Compound & Space group & Case & Functional & Remark & Result \\
\hline
Zn2GaO2N & Cmc21 & Ni on Zn's site & ML-HSE06 & further charges may be stable & charge-state transition level (+1/0) referenced to the VBM 0.72 eV \\
amorphous Hf76Cu13Zr11 oxide & - & - & ML-r2SCAN with HSE06's shift & a learned potential made the glass; this method failed a lab check & estimated optical band gap (Tauc) 4.57 eV \\
C10H18O2 & #4 & - & ML-r2SCAN+rVV10 & - & bulk elastic modulus 11.9 GPa \\
Li3Hg & #221 & (221)-oriented surface & ML-r2SCAN & - & work function Φ 3.06 eV \\